Surrogate-model predictions

R-3m Ti5Al2C3(0001) on F-43m CdS(111)A; surrogate r2SCAN+rVV10 (remark: this method failed a lab check: work of separation); ideal work of separation: 3.5 J/m²
Pt₂Si(100)/MoO₃(100) junction; surrogate r2SCAN+rVV10 (remark: this method failed a lab check: work of separation); ideal work of separation: 0.65 J/m²
FeB-type TiB(101) with a Nb(110) overlayer; surrogate r2SCAN+rVV10 (remark: this method has passed no lab check, and failed one on pairs that react); ideal work of separation: 5.25 J/m²
Pnma BaBr2(100) on I23 Bi12SiO20(100); surrogate r2SCAN+rVV10; ideal work of separation: 0.55 J/m²
Fm-3m CaO(100) on P3221 CaIr2P2(10-10); surrogate r2SCAN+rVV10; ideal work of separation: 1.14 J/m²
V₃B₂(201)/BiOI(001) junction; surrogate r2SCAN+rVV10 (remark: this method failed a lab check: work of separation); ideal work of separation: 0.67 J/m²
Pd₄Se(100)/RuSb₂(010) junction; surrogate r2SCAN+rVV10 (remark: this method failed a lab check: work of separation); ideal work of separation: 2.69 J/m²
Imm2 Cu2GeTe3(010) on Pm-3m LaSn3(110); surrogate r2SCAN+rVV10; ideal work of separation: 1.03 J/m²
Ag(001) on N-ended MoN(11−20) (δ-MoN structure); surrogate r2SCAN+rVV10 (remark: this method has passed no lab check, and failed one on pairs that react); ideal work of separation: 1.15 J/m²
Pm-3m AuZn(110) on P-3m1 PtS2(0001); surrogate r2SCAN+rVV10 (remark: this method failed a lab check: work of separation); ideal work of separation: 0.72 J/m²
PbS(100)/Zn₂SnO₄(010) [spinel (110)] junction; surrogate r2SCAN+rVV10; ideal work of separation: 1.12 J/m²
Li₃Sb(111)/BeTe(111)B junction; surrogate r2SCAN+rVV10; ideal work of separation: 0.92 J/m²
I4/m Ti5Te4(100) on Pnma MoO3(100); surrogate r2SCAN+rVV10 (remark: this method failed a lab check: work of separation); ideal work of separation: 1.16 J/m²
LiPd(0001)/Y₃Ge₄(001) junction; surrogate r2SCAN+rVV10; ideal work of separation: 2.62 J/m²
P-3m1 HfSe2(0001) on Fm-3m Li2O(111); surrogate r2SCAN+rVV10; ideal work of separation: 0.38 J/m²
R-3m PdCoO2(01-12) on P-6m2 LiPd(10-11); surrogate r2SCAN+rVV10; ideal work of separation: 2.35 J/m²